Au7Sn in P-43m by ML-r2SCAN meta-GGA → reflectance (650 nm) 75 %
a-Si34.4B1.8O48.5N15.3 by ML-r2SCAN with HSE06's shift (remark: a learned potential made the glass; this method failed a lab check) → refractive index at 633 nm 1.60
NiBaP2O7 in P-1 by ML-r2SCAN+U → predicted gap slope with log volume -0.6 eV
Y4O3 in R-3m by ML-r2SCAN+rVV10 → plasmonic quality −ε1/ε2 at 633 nm 0.9
YLaNa2S4 in P2/m by ML-r2SCAN meta-GGA → electron density of states mass 1.0 m_e
CuSrO2 in Pmn21 by ML-HSE06 hybrid DFT → predicted least direct gap with spin-orbit coupling 3.0 eV
Sr6LaRu2O12 in C2/m by ML-r2SCAN meta-GGA → Debye temperature 414 K
VHP2S7 in P21 by ML-r2SCAN+U → distance to the next conduction band of its spin 0.0 eV
Rh2Sn3Ag9PaLa2 in P3m1 by ML-r2SCAN meta-GGA → longitudinal sound speed 3.7 km/s
CdHgS2 in I-42d by ML-r2SCAN meta-GGA → elastic constant (C33) 71 GPa
Fe3Ge2S2 in R-3m by ML-r2SCAN meta-GGA → bulk over shear modulus 1.4
VSe3 in P21/m by ML-r2SCAN + SOC → valence spin splitting 0.0 meV